Neural-network predictions for possibly hypothetical materials (not calculations)

Task: estimate the ML-r2SCAN+rVV10 shifted to the HSE06 gap result for NaNpCl$_6$ (C2/m).
Answer: ideal solar cell efficiency for a 0.5 μm thick absorber with direct absorption only 6.3 %

Q: What does ML-r2SCAN shifted to the HSE06 gap give for Sr$_6$La$_2$YIr$_3$O$_{18}$ (Cm)?
A: The ideal solar cell efficiency for a 0.5 μm thick absorber with direct absorption only is 28.5 %.